Estimated by a model fitted to DFT

[ML-HSE06] 2H-AlN, sodium in place of one aluminum atom paired with an yttrium atom occupying an aluminum site: binding energy (positive if they attract) (Na_Al(0) + Y_Al(0) → Na_Al–Y_Al(0)) = 0.21 eV
[estimated HSE06] α-quartz GeO2 (P3121), substitutional fluorine on the oxygen sublattice paired with a Sc_Ge substitution: fixed-charge binding energy (q = -2) = -0.2 eV
[ML-estimated HSE06] bulk 2H-MoS2, Cl on S's site next to In on Mo's site (remark: shallow levels aren't counted): position of the 0/-1 level above the VBM = 0.01 eV
[estimated HSE06] beta-Si3N4, one Sn atom in place of a host Si atom in the first coordination shell of C substituting for N: neutral complex dissociation energy = 0.16 eV